Estimates, from a fitted model

Columns: ML-estimated characteristic Debye temperature [K]; ML-estimated thermal conductivity [W/(m K)]; ML-estimated bulk modulus K [GPa]; ML-estimated enthalpy of formation from the elements [eV/atom]; ML-estimated volume per atom [Å³ per atom]
CaLaPb = 188 1.77 45.1 -0.70 32.7
FeOsPd (No. 189) = 351 27.3 241 0.04 13.62
CuNbS2 = 309 4.47 101 -0.95 16.65
Fe0.8075Al0.1425O = 493 3.71 170 -1.82 10.25
Ba0.54Sr0.46Pb3 = 128 10.7 35.1 -0.45 32.1
SSn2Te3 = 159 1.01 30.3 -0.28 29.9
B4N = 1400 95 213 -0.45 7.24
F0.6Ti0.4 (No. 194) = 422 3.80 80 -2.88 12.02